# A fitted model's guesses (not first-principles results)

Task: estimate the ML-r2SCAN with HSE06 band edges result for K vacancy in KP3O8 (space group Cmcm) (remark: further charges may be stable).
Answer: (0/-1) acceptor level above the valence band 1.8 eV

Task: estimate the ML-r2SCAN+rVV10 with HSE06 band edges result for Co on Mg's site in MgCdTe2 (space group R3m) (remark: further charges may be stable).
Answer: (0/-1) acceptor level above the valence band 1.8 eV

Q: What does ML-r2SCAN with HSE06 band edges give for a C substitutional on N in ordered Sr₀.₅Ca₀.₅GeN₂ (space group I4̄, #82) (remark: further charges may be stable)?
A: The (0/-1) acceptor level above the valence band is 1.6 eV.

Q: What does ML-HSE06 give for a Mg substitutional on Al in ordered In₀.₅Al₀.₅N (space group Pna2₁, #33) (remark: further charges may be stable)?
A: The (0/-1) acceptor level above the valence band is 0.5 eV.

Task: estimate the ML-r2SCAN with HSE06 band edges result for Li on Sr's site in SrCa5O6 (space group C2/m) (remark: further charges may be stable).
Answer: (0/-1) acceptor level above the valence band 0.9 eV

Task: estimate the ML-r2SCAN with HSE06 band edges result for an Al substitutional on Sn in ordered MgSn₀.₅Ge₀.₅P₂ (space group I4̄, #82) (remark: further charges may be stable).
Answer: (0/-1) acceptor level above the valence band 0.1 eV

Task: estimate the ML-r2SCAN with HSE06 band edges result for a N substitutional on O in benitoite-type KMgP₃O₉ (remark: further charges may be stable).
Answer: (0/-1) acceptor level above the valence band 2.4 eV

Q: What does ML-r2SCAN with HSE06 band edges give for Fe on Be's site in BeZnSi2P4 (space group I-4) (remark: further charges may be stable)?
A: The (0/-1) acceptor level above the valence band is 1.6 eV.